ML-r2SCAN+rVV10 with HSE06 band edges predicts that Pm-3m LuPd(100) on I4/mmm Ba2ZrS4(001) (remark: this method failed a lab check) has an electron barrier of -0.9 eV.